* TbAgPb(10-10) surface (space group P63mc, #186): ML-r2SCAN surface formation energy 1.2 J m-2
* amorphous Al68Hf11La11Si10 oxynitride with 18% N: ML-r2SCAN with HSE06's shift (remark: a learned potential made the glass; this method failed a lab check) estimated Tauc optical gap 5.0 eV